Machine-learning estimates, not calculations

{"formula": "Rb₂HgO₂(001) (I4/mmm) covered by Pt(111) (Fm3̄m)", "xc": "surrogate r2SCAN+rVV10", "remark": "this method failed a lab check: work of separation", "separation work [J m⁻²]": 0.47}
{"formula": "Cu₂ZnGeTe₄(100) (I4̄) covered by SrSe(100) (Fm3̄m)", "xc": "surrogate r2SCAN+rVV10", "separation work [J m⁻²]": 0.32}
{"formula": "SrTiO₃(110) (Pm3̄m) covered by Cu(100) (Fm3̄m)", "xc": "surrogate r2SCAN+rVV10", "remark": "this method failed a lab check: work of separation", "separation work [J m⁻²]": 1.06}
{"formula": "Li(110) on Ti-ended Ti2GaC(0001) (211 MAX structure)", "xc": "surrogate r2SCAN+rVV10", "remark": "this method has passed no lab check, and failed one on pairs that react", "ideal work of separation (W_sep) [J m⁻²]": 2.05}
{"formula": "BN(110) (F4̄3m) covered by Cu₂ZnGeS₄(110) (I4̄2m)", "xc": "surrogate r2SCAN+rVV10", "separation work [J m⁻²]": 0.64}
{"formula": "GaF₃(101̄4) (R3̄c) covered by In(101) (I4/mmm)", "xc": "surrogate r2SCAN+rVV10", "remark": "this method failed a lab check: work of separation", "separation work [J m⁻²]": 0.54}
{"formula": "BaTiO₃(110) (P4mm) covered by BaNbO₃(110) (Pm3̄m)", "xc": "surrogate r2SCAN+rVV10", "remark": "this method failed a lab check: work of separation", "separation work [J m⁻²]": 3.33}
{"formula": "MoN(112̄0) (P6₃mc) covered by Fe(100) (Im3̄m)", "xc": "surrogate r2SCAN+rVV10", "separation work [J m⁻²]": 4.29}
{"formula": "Co₃O₄(110) (Fd3̄m) covered by Cu₃TaS₄(110) (P4̄3m)", "xc": "surrogate r2SCAN+rVV10", "separation work [J m⁻²]": 1.54}
{"formula": "ZrTe(112̄0) (P6̄m2) covered by Pt(110) (Fm3̄m)", "xc": "surrogate r2SCAN+rVV10", "separation work [J m⁻²]": 3.88}
{"formula": "Pnma Ru2Si(010) on R-3m RbTbSe2(10-14)", "xc": "surrogate r2SCAN+rVV10", "remark": "this method failed a lab check: work of separation", "separation work [J m⁻²]": 1.27}
{"formula": "NbIr(100) (P4/mmm) covered by ZrRh₃(100) (Pm3̄m)", "xc": "surrogate r2SCAN+rVV10", "separation work [J m⁻²]": 4.82}